* tetragonal Sc5Ga4Al (space group P4/mmm): ML-r2SCAN Drude plasma energy ħΩ_p 3.44 eV
* orthorhombic LiMg3Zn (space group Cmcm): ML-r2SCAN Drude plasma energy ħΩ_p 6.39 eV
* InGaP (In fraction 0.375)/InGaP (In fraction 0.1875) interface, strained to GaAs (001): ML-HSE06 with spin–orbit coupling (remark: this method failed a lab check) valence-band offset (In0.375Ga0.625P minus In0.1875Ga0.8125P) -0.08 eV
* (1 1 0) tetragonal LiIr2O6 surface (space group P42/n): ML-r2SCAN E_vac − EF 6.41 eV
* triclinic ScV3O6 (space group P1): ML-r2SCAN+U effective mass (holes) 8.5 m_0
* Ba2RhSb (space group Amm2): ML-r2SCAN (remark: without LO-TO splitting) maximum zone-center phonon frequency (no LO-TO splitting) 167 1/cm
* (10-10) hexagonal Y4CrN3 surface (space group P63/mmc): ML-r2SCAN surface energy γ 1.25 J m-2
* NaYHfO4 (space group Pbcm), (111) surface, from the bulk band edges: ML-r2SCAN ionisation energy 5.53 eV